# Approximate values from a learned model for known or invented materials

[ML-DD-RSH-CAM] BaSi4O9 (P-6c2), Mg on Ba's site (remark: further charges may be stable): transition level above valence band (+1/0) = 1.80 eV
[ML-DFT-HSE06] BaMgPt2O6 (barium magnesium platinum oxide) (C2/m), (100) slab, from the bulk band edges: ionization potential = 4.24 eV
[ML-r2SCAN+U] KNa3Zn(C2O4)3 (C2/c): bulk modulus = 37.1 GPa
[ML-DFT-r2SCAN] Mn2CoGe (manganese cobalt germanide) (P4/mmm): shear modulus = 70 GPa
[ML-r2SCAN+rVV10] Bi(0001)/β-YF3-type YF3(111) (remark: this method failed a lab check): work of separation = 0.26 J/m²
[ML-r2SCAN+rVV10] (01-12) Ba2SCl2 surface (R-3m): ionization potential = 5.29 eV
[ML-r2SCAN+rVV10] amorphous Ba55In45 oxide (remark: a learned potential made the glass): formation energy = -2.37 eV/atom
[ML-DFT-r2SCAN] AgZn3O4 (silver zinc oxide) (P42/mmc), neutral point defect V_Ag, in the silver-rich limit: formation energy = 1.37 eV
[ML-DFT-r2SCAN] Ti4Ta2Ge3C3 (C2/c): formation energy = -0.79 eV per atom
[ML-r2SCAN+rVV10] Ru(0001) on Mo5Si3(101) (W5Si3 structure) (remark: this method failed a lab check): work of separation = 4.88 J/m²
[ML-HSE06+D3] NbOsSe4 (niobium osmium selenide) (Pmma): predicted band gap = 0.00 eV
[ML-DFT-r2SCAN] SrYCo8B4 (strontium yttrium cobalt boride) (R-3m): formation energy = -0.21 eV per atom